Surrogate-model predictions for real and hypothetical materials.

When Hf2 Mg1 Zn2 (Cmcm) is calculated with ML-DFT-r2SCAN, the absorption of a small sphere in water (700 to 1350 nm) is 4.45 μm²/μm³.
We ran ML-DFT-r2SCAN on Ni1 Rh1 Zn2 (P4mm) and found that its unscreened plasma energy of free electrons is 5.21 eV.
We ran ML-DFT-r2SCAN on O12 Si1 W4 Zr1 (C2/m) (at 300 K) and found that its median free path (heat carriers) is 66 nm.
We ran ML-DFT-r2SCAN on BaZnSiO4 (I41/amd) and found that its electron mass (in the ab plane) is 0.44 m_e.
When Ga1 O5 Sb1 Sr2 (Cmc2$_{1}$) is calculated with ML-DFT-HSE06, the reflectance below the gap is 0.112.
When Fe1 O3 Rb1 Zr1 (Cmcm) is calculated with ML-DFT-r2SCAN, the spin polarisation at Fermi level is -98 %.
When Co1 Fe4 N5 (P3m1) is calculated with ML-DFT-PBEsol, the Young's modulus is 211 GPa.
When La2 Pt1 Si1 (P2$_{1}$/m) is calculated with ML-DFT-r2SCAN, the reflectance (550 nm) is 46.9 %.